Approximate values from a learned model for possibly hypothetical materials (not simulated directly):

With ML-r2SCAN+D3, we obtain for amorphous Ge39Se46Te15 (remark: a learned potential made the glass) a predicted gap without tail states of 1.32 eV. Calculations on CeNi2Zn2 [#129] with ML-r2SCAN yield a plasma frequency of 3.46 eV.